Machine-learning estimates, not calculations

Compound  Symmetry  Case  Functional  Remark  Result
HfZrO4  Pc  La on Zr's site next to interstitial C, an ordered alloy  ML-estimated HSE  -  association energy for EF = Ev + Eg/2 (isolated defects minus complex) 1.02 eV
hexagonal La2O3  P-3m1  Cu_i–V_La pair  surrogate HSE  shallow levels aren't counted  (2-/4-) level relative to the valence band maximum 5.19 eV